Estimated by a model fitted to DFT

formula & functional & remark & result \\
\hline
Pbca palladium diselenide (001) on P3_121 barium zincate (01-12) & ML-predicted r²SCAN+rVV10 & - & ideal work of separation (W_sep) 0.79 J/m² \\
Pm-3m BaNbO3 (110) on Pnma antimony selenide (100) & ML-predicted r²SCAN+rVV10 & this method failed a lab check: work of separation & ideal work of separation (W_sep) 0.85 J/m² \\
Fd-3m TiW(110) [bcc (110)] on P6222 CrSi2(10-10) & ML-predicted r²SCAN+rVV10 & this method failed a lab check: work of separation & ideal work of separation (W_sep) 4.67 J/m² \\
Pm-3m praseodymium hexaboride (111) on R-3c indium fluoride (01-12) & ML-predicted r²SCAN+rVV10 & this method failed a lab check: work of separation & ideal work of separation (W_sep) 0.9 J/m² \\
P4/mmm Ba2Nb5O9 (001) on P4_2/mnm magnesium tantalate (100) & ML-predicted r²SCAN+rVV10 & this method failed a lab check: work of separation & ideal work of separation (W_sep) 1.33 J/m² \\
Pnnm Ti2Se (110) on Im-3m tantalum (110) & ML-predicted r²SCAN+rVV10 & - & ideal work of separation (W_sep) 3.65 J/m² \\
I-42d copper aluminum disulfide (110) on I-43d Sc4C3 (110) & ML-predicted r²SCAN+rVV10 & - & ideal work of separation (W_sep) 2.44 J/m² \\
Fm-3m silver (111) on P2_1/m PbTi3O7 (100) & ML-predicted r²SCAN+rVV10 & this method failed a lab check: work of separation & ideal work of separation (W_sep) 0.65 J/m² \\
P6_3/mmc Pm (0001) on I4/mcm dinickel boride (110) & ML-predicted r²SCAN+rVV10 & - & ideal work of separation (W_sep) 3.87 J/m² \\
zinc (0001) bonded to thorium dioxide (110) & ML-predicted r²SCAN+rVV10 & this method failed a lab check: a work of adhesion's change between two substrates & separation work 0.83 J/m² \\
Pnma nickel germanide (001) on P6/mmm LaGa2 (10-12) & ML-predicted r²SCAN+rVV10 & - & ideal work of separation (W_sep) 2.2 J/m² \\
P2/c zinc tungstate (110) on I-42d copper indium diselenide (101) & ML-predicted r²SCAN+rVV10 & - & ideal work of separation (W_sep) 0.7 J/m² \\
Fd-3m zinc gallate (100) on I-42d magnesium germanium arsenide (001) & ML-predicted r²SCAN+rVV10 & - & ideal work of separation (W_sep) 2.32 J/m² \\
Pmmm potassium aurate (010) on F-43m beryllium telluride (110) & ML-predicted r²SCAN+rVV10 & - & ideal work of separation (W_sep) 0.24 J/m² \\
Fm-3m Co2FeAl(111) on Im-3m W(110) & ML-predicted r²SCAN+rVV10 & - & ideal work of separation (W_sep) 5.19 J/m² \\
Pm-3m TiIr3 (100) on R-3m NaErS2 (10-14) & ML-predicted r²SCAN+rVV10 & this method failed a lab check: work of separation & ideal work of separation (W_sep) 2.04 J/m² \\